Estimated by a model fitted to DFT

1. BaMoO3(111) (Pm-3m)/TmIn3(111) (Pm-3m): surrogate r2SCAN+rVV10 ideal work of separation 2.32 J m-2
2. BaSiO3(001) (P212121)/BaMg2As2(10-11) (P-3m1): surrogate r2SCAN+rVV10 ideal work of separation 0.59 J m-2
3. Cr(110) on a TiAl-terminated Ti3AlC(001) substrate: surrogate r2SCAN+rVV10 (remark: this method has passed no lab check, and failed one on pairs that react) ideal work of separation 3.33 J m-2
4. P63/mmc TaS2(0001) on R-3m Ba3Nb2O8(0001): surrogate r2SCAN+rVV10 (remark: this method failed a lab check: work of separation) ideal work of separation 0.39 J m-2
5. Ag2SO4(001) (Fddd)/NaBr(100) (Fm-3m): surrogate r2SCAN+rVV10 ideal work of separation 0.54 J m-2
6. LaRh(010) (Cmcm)/Co2Al9(001) (P21/c): surrogate r2SCAN+rVV10 ideal work of separation 1.99 J m-2
7. Ti(10-11) (P63/mmc)/Pd4Se(110) (P-421c): surrogate r2SCAN+rVV10 ideal work of separation 5.23 J m-2
8. Pd(111) (Fm-3m)/LiH(100) (Fm-3m): surrogate r2SCAN+rVV10 (remark: this method failed a lab check: work of separation) ideal work of separation 1.69 J m-2